Task: estimate the ML-DFT-HSE06 result for Ca4H6O (P63mc).
Answer: estimated band gap 4.50 eV

Q: What does ML-r²SCAN+D4 give for barium chromium nitride (BaCrN2) (I-42d)?
A: The estimated band gap is 0.00 eV.

Q: What does ML-r²SCAN+U give for Ba4 Li1 Mn1 O12 Se1 W1 (Cm)?
A: The shear modulus is 47.8 GPa.

Q: What does ML-r²SCAN+rVV10, without spin-orbit coupling, over all directions give for S1 Se1 Sn1 (P2_1/c)?
A: The mean electron mass is 0.37 m_e.

Task: estimate the ML-r²SCAN+rVV10 with HSE06 band edges result for Ni(111) on CaTiO3(001) (orthorhombic perovskite structure).
Answer: electron barrier 0.29 eV

Q: What does ML-r²SCAN+rVV10 give for amorphous Mg80Zn20 oxide (remark: a learned potential made the glass)?
A: The Young's modulus is 116 GPa.

Q: What does ML-r²SCAN+rVV10 give for hexagonal LaCu2(10-10) on tetragonal AlInAs2(112) [zincblende (110)] (remark: this method failed a lab check)?
A: The work of separation is 2.01 J/m².

Task: estimate the ML-r²SCAN+rVV10 result for amorphous BaO-TiO2 (34 mol% TiO2, balance BaO) (remark: a learned potential made the glass).
Answer: formation energy -3.25 eV/atom